Q: What does ML-r2SCAN give for Mg2TeS4 (I4/m)?
A: The estimated Eg is 1.55 eV.